Estimates, from a fitted model

Columns: ML-estimated shear modulus [GPa]; ML-estimated Young modulus [GPa]; ML-estimated formation enthalpy [eV/atom]; ML-estimated bulk modulus [GPa]; ML-estimated highest optical phonon frequency [cm-1]
BaGa$_2$O$_7$Sm$_2$, 74 185 -3.11 140 711
Ge$_6$InNi$_6$ (P6/mmm, no. 191), 64 171 -0.28 140 306
Mg$_{1.9}$Zn$_{0.1}$Si$_{0.79}$Sn$_{0.2}$Sb$_{0.01}$, 42.3 97 -0.23 52 302
Rb0.99Ca0.01Al0.968Zn0.032Si2O6, 40.7 100 -3.13 60 1154
Hf3Zr14SnC16, 156 370 -1.04 210 641
CoCrPt (Fm-3m, no. 225), 99 254 -0.14 210 242
LuNO$_4$ (I4$_1$/amd, no. 141), 36.0 95 -1.74 100 1354
Ce$_2$MgTe$_5$, 22.3 57 -1.40 47 210